Estimated by a model fitted to DFT

{"formula": "FePt (001) on a V2GaC (10-10) substrate", "xc": "ML-predicted r2SCAN+rVV10", "work of separation per unit area [J m-2]": 3.1}
{"formula": "P-3m1 Ag2F(10-10) on I-42d CuBS2(110)", "xc": "ML-predicted r2SCAN+rVV10", "remark": "this method failed a lab check: work of separation", "work of separation per unit area [J m-2]": 0.8}
{"formula": "La (001)/SrMoO4 (001) interface", "xc": "ML-predicted r2SCAN+rVV10", "remark": "this method failed a lab check: a work of adhesion's change between two substrates", "interface separation energy [J m-2]": 1.4}
{"formula": "Ir (111)/Si-terminated La2SiO5 (010) interface", "xc": "ML-predicted r2SCAN+rVV10", "remark": "this method failed a lab check: a work of adhesion's change between two substrates", "interface separation energy [J m-2]": 1.1}